# Surrogate-model predictions for real and hypothetical materials (not calculations)

intermetallic FeIrGa2 (P4/mmm, #123)
functional: ML-r²SCAN
interband ε2 at 1.25 eV: 29.2

intermetallic V6Rh5Pt (Immm, #71)
functional: ML-r²SCAN
spectral width of the hyperbolic regime: 0.000 eV

barium palladium fluoride (BaPdF6) (R-3m, #166), (01-12) surface plane, from the bulk band edges
functional: ML-HSE06
electron affinity (EA): 5.80 eV

Ni7Cu3 (R-3m)
functional: ML-r²SCAN
largest local moment: 0.72 Bohr magnetons